Learned estimates of DFT results for possibly hypothetical materials

compound  symmetry  system  method  E_sol relative to the pure solute element [eV]
α-tungsten  -  dilute Rh dopant  ML-r2SCAN  0.97
Bi (bismuth)  R3̄m  dilute Ge dopant  ML-r2SCAN+rVV10  0.67
fcc silver  -  dilute Al dopant  ML-r2SCAN  -0.16
Pd (palladium)  P6₃/mmc  dilute Au dopant  ML-r2SCAN  -0.09
Mn (manganese)  P4₁32  dilute Ca dopant  ML-r2SCAN  1.67
Pt (platinum)  P6₃/mmc  dilute Ni dopant  ML-r2SCAN  -0.38
Sn (tin)  Fd3̄m  dilute Ag dopant  ML-r2SCAN  0.95
α-chromium  -  dilute Y dopant  ML-r2SCAN  3.23
Nb (niobium)  Im3̄m  dilute Ba dopant  ML-r2SCAN  4.02
Zr (zirconium)  P6₃/mmc  dilute Pt dopant  ML-r2SCAN  -1.28
body-centered cubic strontium  -  dilute Al dopant  ML-r2SCAN  0.25
body-centered cubic molybdenum  -  dilute S dopant  ML-r2SCAN  1.24